* NiAl(110)/BiOCl(001) interface: ML-r2SCAN+rVV10 with HSE06 band edges electron barrier 0.31 eV
* ScPt3 on top of AlGaN2(000-1): ML-r2SCAN with HSE06 band edges (remark: this method failed a lab check) electron barrier 1.76 eV
* TlAuPuS3 (Cmcm): ML-r2SCAN+rVV10 predicted band gap 0.27 eV
* CdZnSi2As4 (I-4): ML-r2SCANh (remark: without LO-TO splitting) top optical phonon 399 cm⁻¹
* film of orthorhombic RuSb2(010) on cubic CaS(100): ML-r2SCAN+rVV10 with HSE06 band edges valence offset (film less substrate) 0.76 eV
* a-Ga10Ge3Se87 (at.%): an ML model of a learned potential density 4.19 g/cm³
* TiSnS4 (Cmmm), Nb on the Ti site (NbTi): an ML model of the study of a defect (r2SCAN, against HSE06's band edges, with one trapped carrier's self-interaction removed) (remark: further charges may be stable) defect's formation energy in mid-gap, under the growth that favours it 0.06 eV
* MnRe4Si4 (I4/mmm), (001) surface: ML-r²SCAN adsorption energy of O by r2SCAN -0.70 eV
* LaIrPdP2 (P4/nmm): ML-r²SCAN predicted band gap 0.00 eV
* Cd(0001)/monolayer HfSe2 junction: ML-r2SCAN+rVV10 unrelaxed work of separation 0.52 J/m²
* film of orthorhombic Sc2S3(001) on monoclinic SrGeO3(11-1): ML-r2SCAN+rVV10 with HSE06 band edges valence offset (film less substrate) 2.81 eV
* amorphous Al42Si36Hf22 oxide: ML-r2SCAN with HSE06's shift (remark: a learned potential made the glass; this method failed a lab check) predicted Tauc gap 6.09 eV